Predictions of a model fitted to DFT (not simulated directly).

F$_{9}$Nb$_{3}$Sr in P$\bar{1}$, #2 was studied in ML-r2SCAN shifted to the HSE06 gap, where its refractive index at 589 nm equals 1.96.

Within ML-r2SCAN shifted to the HSE06 gap, LaPO$_{4}$ (lanthanum(III) phosphate) in P4/nbm, #125 is found to have a refractive index at 589 nm of 1.78.

Sr3CaCrO6 in C2/c was studied in ML-r2SCAN+U shifted to the HSE06 gap, where its refractive index at 589 nm equals 2.08.

CsInK$_{2}$S$_{3}$ in Pmmn, #59 was studied in ML-r2SCAN+rVV10 shifted to the HSE06 gap, where its refractive index at 589 nm equals 2.01.

Within ML-r2SCAN shifted to the HSE06 gap, AgCeNSe in P4/nmm, #129 is found to have a refractive index at 589 nm of 4.23.

Within ML-r2SCAN shifted to the HSE06 gap, Na$_{2}$O$_{12}$Te$_{4}$W in C2/c, #15 is found to have a refractive index at 589 nm of 2.13.

Within ML-r2SCAN+rVV10 shifted to the HSE06 gap, FH$_{4}$N$_{3}$O$_{3}$Si$_{8}$ in P$\bar{1}$, #2 is found to have a refractive index at 589 nm of 2.03.

Br$_{12}$In$_{3}$KNaTl in P2$_{1}$/c, #14 was studied in ML-r2SCAN+rVV10 shifted to the HSE06 gap, where its refractive index at 589 nm equals 1.91.

Ca3Li2Cl8 in Imm2 was studied in ML-r2SCAN+rVV10 shifted to the HSE06 gap, where its refractive index at 589 nm equals 1.67.

BiK$_{6}$Sb in P$\bar{6}$m2, #187 was studied in ML-r2SCAN shifted to the HSE06 gap with spin–orbit coupling, where its refractive index at 589 nm equals 2.63.

Within ML-r2SCAN+rVV10 shifted to the HSE06 gap, FeGe$_{2}$Na$_{3}$Se$_{7}$U in C2/c, #15 is found to have a refractive index at 589 nm of 3.21.

AsIrSi in P2$_{1}$/c, #14 was studied in ML-r2SCAN shifted to the HSE06 gap, where its refractive index at 589 nm equals 4.63.

Within ML-r2SCAN shifted to the HSE06 gap, Fe$_{2}$O$_{4}$Tl$_{3}$ in P2$_{1}$/c, #14 is found to have a refractive index at 589 nm of 3.09.

AsK$_{3}$O$_{4}$ in Pnma, #62 was studied in ML-r2SCAN shifted to the HSE06 gap, where its refractive index at 589 nm equals 1.60.

Al$_{8}$BIn$_{3}$P$_{12}$ in P1, #1 was studied in ML-r2SCAN shifted to the HSE06 gap, where its refractive index at 589 nm equals 3.10.

Within ML-r2SCAN+rVV10 shifted to the HSE06 gap, Al$_{2}$Br$_{8}$CsTl in R$\bar{3}$, #148 is found to have a refractive index at 589 nm of 1.83.

Co2(TaO4)Cl in P21/m was studied in ML-r2SCAN+U shifted to the HSE06 gap, where its refractive index at 589 nm equals 2.05.

Within ML-r2SCAN+U shifted to the HSE06 gap, F$_{8}$Pd$_{2}$TlV in Pnma, #62 is found to have a refractive index at 589 nm of 1.87.

Within ML-r2SCAN+rVV10 shifted to the HSE06 gap, RbBe2Br5 in C2 is found to have a refractive index at 589 nm of 1.78.

POF$_{3}$ (trifluorophosphine oxide) in P2$_{1}$2$_{1}$2$_{1}$, #19 was studied in ML-r2SCAN+rVV10 shifted to the HSE06 gap, where its refractive index at 589 nm equals 1.43.

Within an ML model of an independent-particle absorption spectrum (r2SCAN, shifted to HSE06's gap), Li24B3Tl3(PO4)8 in P321 is found to have a refractive index at 589 nm of 1.76.

Within ML-r2SCAN shifted to the HSE06 gap, Cd$_{2}$LaO$_{2}$PuSb$_{2}$ in P4mm, #99 is found to have a refractive index at 589 nm of 3.72.

In$_{3}$LaO$_{10}$PuY in P$\bar{1}$, #2 was studied in ML-r2SCAN shifted to the HSE06 gap, where its refractive index at 589 nm equals 2.15.

Li3OBr in P63/mmc was studied in ML-r2SCAN shifted to the HSE06 gap, where its refractive index at 589 nm equals 1.76.

C$_{2}$H$_{10}$F$_{2}$O$_{12}$S$_{4}$Zn$_{3}$ in C2/c, #15 was studied in ML-r2SCAN+rVV10 shifted to the HSE06 gap, where its refractive index at 589 nm equals 1.65.

Within ML-r2SCAN+rVV10 shifted to the HSE06 gap, Bi$_{2}$PrRbSe$_{6}$ in P$\bar{3}$1c, #163 is found to have a refractive index at 589 nm of 3.76.

MnNa$_{2}$O$_{8}$P$_{2}$Sr in P2$_{1}$/c, #14 was studied in ML-r2SCAN+U shifted to the HSE06 gap, where its refractive index at 589 nm equals 1.64.

Cs$_{4}$HP in C2/c, #15 was studied in ML-r2SCAN+rVV10 shifted to the HSE06 gap, where its refractive index at 589 nm equals 2.68.

Within ML-r2SCAN shifted to the HSE06 gap, FGaSnSr in P3m1, #156 is found to have a refractive index at 589 nm of 4.48.

Within ML-r2SCAN+U shifted to the HSE06 gap, F$_{6}$MnMo in R$\bar{3}$, #148 is found to have a refractive index at 589 nm of 1.63.

Sn3O2Br2 in C2/m was studied in ML-r2SCAN shifted to the HSE06 gap, where its refractive index at 589 nm equals 2.70.

La$_{2}$O$_{5}$Ti in P4$_{2}$/mnm, #136 was studied in ML-r2SCAN shifted to the HSE06 gap, where its refractive index at 589 nm equals 2.05.